Surrogate-model predictions

formula & functional & remark & interfacial work of separation [J/m2] \\
\hline
CsBr(100)/PbClF(001) interface & ML-r2SCAN+rVV10 & - & 0.27 \\
NdPt₂(100)/Mo₃Si(100) interface & ML-r2SCAN+rVV10 & - & 3.77 \\
LaNi₂(100)/Sr₂Ru₃O₁₀(101̄) interface & ML-r2SCAN+rVV10 & - & 4.12 \\
NaCl(100)/CdSnP₂(100) interface & ML-r2SCAN+rVV10 & - & 0.18 \\
P63/mmc Be(0001) on P-3m1 La2O3(01-11) & ML-r2SCAN+rVV10 & this method failed a lab check: work of separation & 1.39 \\
P63/mmc Ru2B3(10-10) on P63/mmc TaS2(0001) & ML-r2SCAN+rVV10 & - & 1.93 \\
cubic GaN(110)/Cu₃TaSe₄(110) interface & ML-r2SCAN+rVV10 & - & 0.9 \\
Ca(001)/Pd₂Si(0001) interface & ML-r2SCAN+rVV10 & this method has passed no lab check, and failed one on pairs that react & 2.45 \\
PbZrO₃(001)/Mg₂NF(001) interface & ML-r2SCAN+rVV10 & - & 2.59 \\
Au(110)/WB(112) interface & ML-r2SCAN+rVV10 & - & 2.68 \\
Cr₅B₃(101)/Rh₂O₃(100) interface & ML-r2SCAN+rVV10 & this method failed a lab check: work of separation & 3.97 \\
Cu₁₅Si₄(110)/MgCu₂(110) interface & ML-r2SCAN+rVV10 & - & 3.34 \\
I4/mcm CuAl2(101) on P4/nmm BiOBr(001) & ML-r2SCAN+rVV10 & this method failed a lab check: work of separation & 0.26 \\
TiGa₃(112)/HoMg(110) interface & ML-r2SCAN+rVV10 & - & 2.39 \\
Ru(101̄1)/Cr₂AlC(0001) interface & ML-r2SCAN+rVV10 & - & 6.25 \\
Pd₇Se₄(010)/MgTe₂(100) interface & ML-r2SCAN+rVV10 & this method failed a lab check: work of separation & 1.21 \\
TaNi₃(001)/ScNi₂(110) interface & ML-r2SCAN+rVV10 & - & 4.37 \\
tetragonal HfO₂(001)/RbCl(100) interface & ML-r2SCAN+rVV10 & - & 0.34 \\
P-6m2 WC(10-10) on P63/mmc ZrNi3(10-10) & ML-r2SCAN+rVV10 & - & 4.95 \\
P42/mnm MoO2(101) on I4/mcm TiSb2(110) & ML-r2SCAN+rVV10 & - & 2.12 \\
NiAl(110)/α-cristobalite-type SiO₂(001) interface & ML-r2SCAN+rVV10 & this method failed a lab check: a work of adhesion's change between two substrates & 2.02 \\
Cmcm Sr2Ta2O7(010) on P63/mmc SrIn2P2(10-10) & ML-r2SCAN+rVV10 & - & 0.61 \\
P-6m2 TaN(11-20) on F-43m CuBr(110) & ML-r2SCAN+rVV10 & this method failed a lab check: work of separation & 1.75 \\
NbRu(101)/NbAs(101) interface & ML-r2SCAN+rVV10 & - & 3.75 \\